SnTi3O7 (space group P21/m), neutral O vacancy, O-rich / ML-r²SCAN / energy of formation: 4.7 eV
cubic Hf$_{20}$Nb$_{6}$C$_{27}$ (space group Fm$\bar{3}$m, #225), neutral C vacancy defect, carbon chemical potential at its upper limit / ML-r²SCAN / energy of formation: 0.1 eV
rhombohedral CaMnSnO$_{4}$ (space group R3, #146), neutral Mn vacancy defect, manganese chemical potential at its upper limit / ML-r2SCAN+U / energy of formation: 4.2 eV
LiZnGa2N4 (space group I4mm), neutral N vacancy, N-rich / ML-r²SCAN / energy of formation: -0.5 eV
tetragonal Ba$_{6}$Sc$_{9}$CuN$_{5}$ (space group I4/mmm, #139), neutral N vacancy defect, nitrogen chemical potential at its upper limit / ML-r²SCAN / energy of formation: 4.0 eV
cubic CdSnO$_{3}$ (space group Pm$\bar{3}$m, #221), neutral Sn vacancy defect, tin chemical potential at its upper limit / ML-r²SCAN / energy of formation: 10.0 eV
cubic Sr$_{4}$SeS$_{3}$ (space group Pm$\bar{3}$m, #221), neutral Sr vacancy defect, strontium chemical potential at its upper limit / ML-r²SCAN / energy of formation: 7.6 eV
cubic K$_{3}$In$_{2}$ (space group P4$_{1}$32, #213), neutral K vacancy defect, potassium chemical potential at its upper limit / ML-r²SCAN / energy of formation: 0.6 eV